Estimated by a model fitted to DFT

Calculations on an In-on-Zr substitution complexed with a W-on-Zr substitution in monoclinic O₂Zr with ML-estimated HSE yield an association energy for Fermi level at the conduction band minimum (> 0 is attractive) of -0.11 eV.

Calculations on migration of the Ru interstitial in rutile O₂Ti (space group P4₂/mnm) (q = 0) with ML-predicted HSE yield a migration barrier of 1.57 eV.

With ML-estimated HSE, we obtain for a Ga-on-Al substitution complexed with H at an interstitial site in 2H-AlN an association energy for Ga_Al[0] + Hᵢ[+] ⇌ (Ga_Al-Hᵢ)[+] (> 0 is attractive) of 0.16 eV.

With ML-estimated HSE, we obtain for a N-on-O substitution complexed with a S-on-O substitution in bixbyite In₂O₃ (space group Ia-3) (remark: shallow levels aren't counted) a (+/-) charge transition level above the VBM of 2.43 eV.

With ML-predicted HSE, we obtain for Ga on Sr's site next to La on Sr's site in tetragonal SrTiO3 (space group I4/mcm) an association energy for neutral defects (> 0 is attractive) of 0.2 eV.

With ML-estimated HSE, we obtain for a B-on-Si substitution complexed with a Te-on-Si substitution in 3C-CSi an association energy for B_Si[-] + Te_Si[2+] ⇌ (B_Si-Te_Si)[+] (> 0 is attractive) of 1.05 eV.

With estimated HSE, we obtain for substitutional Sb complexed with Cr at an interstitial site in Si-I an association energy for Sb_Si[+] + Crᵢ[+] ⇌ (Sb_Si-Crᵢ)[2+] (> 0 is attractive) of -0.36 eV.

With ML-HSE, we obtain for a Ti-on-Zr substitution complexed with a W-on-Zr substitution in ordered Hf₀.₅Zr₀.₅O₂ (space group Pc) (ordered alloy) (remark: shallow levels aren't counted) a (0/-) charge transition level above the VBM of 3.82 eV.